Surrogate-model predictions

At the ML-r2SCAN+rVV10 level, cubic NiMnSb(100)/cubic Ca(100) shows an ideal work of separation (W_sep) of 2.3 J/m^2.
At the ML-r2SCAN+rVV10 level, Pm-3m Cu3Au(100) on Pnma CuSbS2(001) (remark: this method failed a lab check: work of separation) shows an ideal work of separation (W_sep) of 1.5 J/m^2.